Surrogate-model predictions

P4/mmm FePd(101) on Cmcm TlI(010) by ML-r2SCAN+rVV10 (remark: this method failed a lab check: work of separation) → interfacial work of separation 0.85 J/m2